The numbers that follow are not calculations or measurements: all are machine-learned estimates of what the specified method would give. Some random noise has been added.

When substitutional Cd on the W site paired with Si at a site normally held by S at nearest-neighbour distance in WS2 monolayer (remark: all defects neutral) is treated with surrogate DFT-HSE06, the defect-pair binding energy is 1.16 eV.
For the segregation energy (energy change on moving the dopant from inside the semiconductor to its most stable interface site) for Nb3Ge on Ge(111) with the B_i defect at the interface (remark: an idealized interface), the surrogate DFT-r2SCAN value is about -2.64 eV.
Estimated relaxed separation energy per unit area for Cu(001)/RuO2(100) with 8.4 atoms/nm² of F between film and substrate (remark: not checked against measurements) (surrogate DFT-r2SCAN): 1.49 J/m2.
The value we adopt for the surrogate DFT-r2SCAN work of separation after relaxation of the Y(0001)/polar orthorhombic hafnia-type HfO2(210) interface after the addition of 1.10 ML of Mn (remark: not checked against measurements) is 1.9 J/m2.
The surrogate r2SCAN+rVV10 functional places the film-substrate work of separation (including relaxation, with the impurity remaining on the surface where it is more stable) for the interface between Rh(111) and baddeleyite-type ZrO2(-111) containing 6.8e14 Al atoms per square centimetre (remark: this method failed a lab check: a work of adhesion's change between two substrates) at about 1.7 J/m2.
Note that the surrogate DFT-r2SCAN best-site segregation energy (interface minus semiconductor interior) for a single Ti interstitial at the ScPt/Si(111) interface (remark: an idealized interface) is -1.10 eV.
Surrogate DFT-HSE06 | interstitial Ni attached to a monovacancy with one Sb substituted in its first shell in silicon (Si) | interstitial detachment energy (cost of moving the added interstitial far from the cluster, all species neutral) | 3.1 eV
Q: What is the surrogate DFT-HSE06 binding energy E_b (positive = bound) for neutral pair from neutral constituents for Bi on Zn's site next to interstitial Hf in wurtzite ZnO (P63mc)? A: 1.1 eV.
If you need the E<sub>bind</sub> (neutral pair from neutral constituents, energy cost of separating the pair) for a nearest-neighbor C<sub>Te</sub>–Cl<sub>Te</sub> pair in ZnTe (F-43m, cubic), surrogate DFT-HSE06 gives about 1.8 eV.
